In0.3125Ga0.6875Sb/Mg0.1875Cd0.8125Te on CdTe(001) was studied in ML-HSE06 with spin–orbit coupling (remark: this method failed a lab check), where its ΔEv (first layer relative to the second layer) equals 0.92 eV.

KHgF3 (Pm-3m) was studied in ML-G0W0 with spin-orbit coupling, where its estimated band gap equals 3.53 eV.